Predictions of a model fitted to DFT for real and hypothetical materials:

According to ML-HSE06, orthorhombic CdZr<sub>5</sub>O<sub>7</sub> (Cmcm) has a predicted VBM–CBM gap of 0.00 eV. At the ML-HSE06 level, Fr2AmBr4 (I4/mmm) shows a predicted VBM–CBM gap of 1.84 eV. At the ML-HSE06 level, hexagonal Ga<sub>2</sub>MoO<sub>6</sub> (P6<sub>3</sub>/mcm) shows a predicted VBM–CBM gap of 2.46 eV. According to ML-HSE06, tetragonal Cd<sub>2</sub>SbI (I-42d) has a predicted VBM–CBM gap of 1.40 eV. According to ML-HSE06+D3, monoclinic Y<sub>2</sub>NiSnSe<sub>6</sub> (P2<sub>1</sub>/c) has a predicted VBM–CBM gap of 1.06 eV. According to ML-DD-r2SCANH with spin-orbit coupling, trigonal BiTlWO<sub>6</sub> (P3) has a predicted VBM–CBM gap of 2.61 eV. At the ML-HSE06 level, Na4Sn12Ge3P2Se21 (P2/m) shows a predicted VBM–CBM gap of 0.13 eV. At the ML-HSE06 level, tetragonal TlCuZn<sub>14</sub>S<sub>16</sub> (P-4m2) shows a predicted VBM–CBM gap of 1.43 eV.